ML estimates for real and hypothetical materials (not simulated directly):

AgNbO3/Ba0.5Ca0.5TiO3 on Ba0.5Ca0.5TiO3(001)
functional: an ML model of a dielectric-dependent hybrid + SOC
remark: this method failed a lab check
hole barrier from the first layer into the second: 0.61 eV

PbHfO3/SrxPb1−xSnO3 (x = 0.5), pseudomorphic on PrScO3(001)
functional: an ML model of a dielectric-dependent hybrid + SOC
remark: this method failed a lab check
hole barrier from the first layer into the second: 0.38 eV

CaSnO3/LaGaxIn1−xO3 (x = 0.5), pseudomorphic on SrTiO3(001)
functional: an ML model of a dielectric-dependent hybrid + SOC
remark: this method failed a lab check
hole barrier from the first layer into the second: -0.78 eV

β-(AlxGa1−x)2O3 (x = 0.625)/β-(AlxGa1−x)2O3 (x = 0.25), pseudomorphic on β-AlGaO3(−201)
functional: an ML model of a dielectric-dependent hybrid + SOC
remark: this method failed a lab check
hole barrier from the first layer into the second: -0.27 eV

K0.5Ag0.5Ta0.75Nb0.25O3/BaTiO3, pseudomorphic on SrSnO3(001)
functional: an ML model of a dielectric-dependent hybrid + SOC
remark: this method failed a lab check
hole barrier from the first layer into the second: -0.05 eV

BaTiO3/KTa0.75Sb0.25O3 on KNbO3(001)
functional: an ML model of a dielectric-dependent hybrid + SOC
remark: this method failed a lab check
hole barrier from the first layer into the second: 0.60 eV

BaTiO3/PbTixGe1−xO3 (x = 0.5), pseudomorphic on LaScO3(001)
functional: an ML model of a dielectric-dependent hybrid + SOC
remark: this method failed a lab check
hole barrier from the first layer into the second: -0.68 eV

SrTi0.75Ge0.25O3/BaSn0.25Ti0.75O3 on Ba0.5Pb0.5Hf0.75Sn0.25O3(001)
functional: an ML model of a dielectric-dependent hybrid + SOC
remark: this method failed a lab check
hole barrier from the first layer into the second: 0.30 eV

KTaxSb1−xO3 (x = 0.5)/LaScxLu1−xO3 (x = 0.25), pseudomorphic on KTa0.5Nb0.5O3(001)
functional: an ML model of a dielectric-dependent hybrid + SOC
remark: this method failed a lab check
hole barrier from the first layer into the second: -0.87 eV

KNbO3/BaZrxTi1−xO3 (x = 0.25), pseudomorphic on SrHfO3(001)
functional: an ML model of a dielectric-dependent hybrid + SOC
remark: this method failed a lab check
hole barrier from the first layer into the second: 0.21 eV

CaSnxGe1−xO3 (x = 0.5)/SrHfxTi1−xO3 (x = 0.25), pseudomorphic on Ba0.5Pb0.5Zr0.5Ge0.5O3(001)
functional: an ML model of a dielectric-dependent hybrid + SOC
remark: this method failed a lab check
hole barrier from the first layer into the second: -0.56 eV

KxAg1−xNbO3 (x = 0.5)/BaxSr1−xHfO3 (x = 0.5), pseudomorphic on SrTiO3(001)
functional: an ML model of a dielectric-dependent hybrid + SOC
remark: this method failed a lab check
hole barrier from the first layer into the second: 0.75 eV